amorphous Mg43As34Sc23 oxide / ML-r2SCAN meta-GGA (remark: a learned potential made the glass) / estimated gap with tail states 3.73 eV
amorphous Ge47Se53 / ML-HSE06 hybrid DFT (remark: a learned potential made the glass) / estimated gap without tail states 1.91 eV
amorphous Sb₁₅Si₁₆Te₄₉As₂₀ / ML-r²SCAN+D3 (remark: a learned potential made the glass) / estimated gap without tail states 1.19 eV
amorphous Si₀.₇₂Y₀.₂₅La₀.₀₃O₁.₄₇₁N₀.₂₆ / ML-r2SCAN meta-GGA (remark: a learned potential made the glass) / estimated gap with tail states 3.86 eV
amorphous Si₀.₅₄Al₀.₄₆O₁.₀₇₇N₀.₄₆₂ / ML-r2SCAN meta-GGA (remark: a learned potential made the glass) / estimated gap with tail states 3.59 eV
amorphous Si₀.₄₅Ta₀.₂₆Al₀.₁₈Mg₀.₁₁O₁.₁₃₁N₀.₅₃₂ / ML-HSE06 hybrid DFT (remark: a learned potential made the glass) / estimated gap with tail states 3.62 eV
amorphous Ti₀.₅₈Si₀.₃₆Ta₀.₀₆O₁.₆₈₅N₀.₂₃ / ML-r2SCAN meta-GGA (remark: a learned potential made the glass) / estimated gap with tail states 2.39 eV
amorphous Sb₁₀Ge₁₂S₇₈ / ML-r²SCAN+D3 (remark: a learned potential made the glass) / estimated gap without tail states 2.04 eV
amorphous Ta41Si36Al17Ti6 oxide / ML-r2SCAN meta-GGA (remark: a learned potential made the glass) / estimated gap with tail states 3.49 eV
amorphous Si₀.₇₅Y₀.₂₁La₀.₀₄O₁.₇₁₁N₀.₁₀₉ / ML-HSE06 hybrid DFT (remark: a learned potential made the glass) / estimated gap with tail states 5.20 eV
amorphous Sn38As28Se34 / ML-HSE06 hybrid DFT (remark: a learned potential made the glass) / estimated gap without tail states 1.51 eV
amorphous 57.6SiO₂–17.6Y₂O₃–24.7MgO (mol%) / ML-HSE06 hybrid DFT (remark: a learned potential made the glass) / estimated gap with tail states 5.63 eV
amorphous 74SiO₂–26SrO (mol%) / ML-r2SCAN meta-GGA (remark: a learned potential made the glass) / estimated gap with tail states 4.32 eV
amorphous Sb₁₇Ga₆Te₆₂Se₁₅ / ML-HSE06 hybrid DFT (remark: a learned potential made the glass) / estimated gap without tail states 1.23 eV
amorphous Si₅₀Se₅₀ / ML-r²SCAN+D3 (remark: a learned potential made the glass) / estimated gap without tail states 1.87 eV
amorphous Si₂₃As₈Se₆₉ / ML-HSE06 hybrid DFT (remark: a learned potential made the glass) / estimated gap without tail states 2.74 eV